Learned estimates of DFT results for real and hypothetical materials (not calculations).

Fr5AsS4Cl2 (Amm2) by ML-r2SCAN+rVV10 shifted to the HSE06 gap => predicted absorption onset relative to the band gap 0.33 eV
K2P7I11 (P1) by ML-r2SCAN+rVV10 shifted to the HSE06 gap => predicted absorption onset relative to the band gap 0.13 eV
Pd2AuF11 (Ibam) by ML-r2SCAN+rVV10 shifted to the HSE06 gap => predicted absorption onset relative to the band gap 0.09 eV
BiMnAsO6 (P312) by ML-r2SCAN+U shifted to the HSE06 gap => predicted absorption onset relative to the band gap 0.22 eV
CaB2S4 (P2_1/c) by ML-r2SCAN shifted to the HSE06 gap => predicted absorption onset relative to the band gap 0.22 eV
CaYAg3Bi9AuSe18 (P1) by ML-r2SCAN+rVV10 shifted to the HSE06 gap => predicted absorption onset relative to the band gap 0.32 eV
CsZnGaF6 (P-31c) by ML-r2SCAN+U shifted to the HSE06 gap => predicted absorption onset relative to the band gap 1.09 eV
KOCN (P21/c) by ML-r2SCAN+rVV10 shifted to the HSE06 gap => predicted absorption onset relative to the band gap 0.59 eV
Nd6MgTiCu2Se13 (Cmmm) by ML-r2SCAN shifted to the HSE06 gap (remark: 4f levels left out) => predicted absorption onset relative to the band gap 0.17 eV
C9H14N2O2Se2 (P-1) by ML-r2SCAN+rVV10 shifted to the HSE06 gap => predicted absorption onset relative to the band gap 0.07 eV
Rb2VOsO6 (R-3) by ML-r2SCAN shifted to the HSE06 gap => predicted absorption onset relative to the band gap 0.13 eV
(NH4)2LiFeF6 (Fm-3m) by ML-r2SCAN+U shifted to the HSE06 gap => predicted absorption onset relative to the band gap 0.29 eV
MgZn2MnSe4 (I-42m) by ML-r2SCAN shifted to the HSE06 gap => predicted absorption onset relative to the band gap 0.06 eV
ScSCl (C2/m) by ML-r2SCAN+rVV10 shifted to the HSE06 gap => predicted absorption onset relative to the band gap 0.41 eV
Na5AsS4Br2 (Amm2) by ML-r2SCAN+rVV10 shifted to the HSE06 gap => predicted absorption onset relative to the band gap 0.44 eV
Ba2MgFe2Ga2P4O18 (P1) by ML-r2SCAN+U shifted to the HSE06 gap => predicted absorption onset relative to the band gap 1.56 eV
C3H7O5Nb (P2_1/c) by ML-r2SCAN+rVV10 shifted to the HSE06 gap => predicted absorption onset relative to the band gap 0.07 eV
C15H17F2NO (P-1) by ML-r2SCAN+rVV10 shifted to the HSE06 gap => predicted absorption onset relative to the band gap 0.04 eV
Zn2PaPuO8 (Cmmm) by ML-r2SCAN shifted to the HSE06 gap => predicted absorption onset relative to the band gap 0.22 eV
As(SN2)F (Cmcm) by ML-r2SCAN+rVV10 shifted to the HSE06 gap => predicted absorption onset relative to the band gap 0.24 eV
CsMnTl5HgBr6Cl5 (I4/mcm) by ML-r2SCAN+U+rVV10 shifted to the HSE06 gap => predicted absorption onset relative to the band gap 0.27 eV
Ra2CuFeO3S (P4/nmm) by ML-r2SCAN shifted to the HSE06 gap => predicted absorption onset relative to the band gap 0.13 eV
Cs4Hf5GePb2O16 (P1) by ML-r2SCAN shifted to the HSE06 gap => predicted absorption onset relative to the band gap 0.25 eV
Rb2NpW3O12 (R-3m) by ML-r2SCAN shifted to the HSE06 gap => predicted absorption onset relative to the band gap 0.31 eV
Y7BiMn8Te8O48 (P-1) by ML-r2SCAN+U shifted to the HSE06 gap => predicted absorption onset relative to the band gap 0.13 eV
MnIn2I8 (C2/m) by ML-r2SCAN shifted to the HSE06 gap with spin–orbit coupling => predicted absorption onset relative to the band gap 0.17 eV
NiGeSb4S13 (Fdd2) by ML-r2SCAN+rVV10 shifted to the HSE06 gap => predicted absorption onset relative to the band gap 0.15 eV
B3PdO6 (R-3m) by ML-r2SCAN shifted to the HSE06 gap => predicted absorption onset relative to the band gap 0.07 eV
AlGeSbO6 (P6_3/mmc) by ML-r2SCAN+U shifted to the HSE06 gap => predicted absorption onset relative to the band gap 0.50 eV
RbTl2BS3 (P2_1/m) by ML-r2SCAN+rVV10 shifted to the HSE06 gap => predicted absorption onset relative to the band gap 0.35 eV
CsLiSeO3·2H2O (Cm) by ML-r2SCAN shifted to the HSE06 gap => predicted absorption onset relative to the band gap 0.16 eV
SrCuO2(O2) (P-1) by ML-r2SCAN shifted to the HSE06 gap => predicted absorption onset relative to the band gap 0.11 eV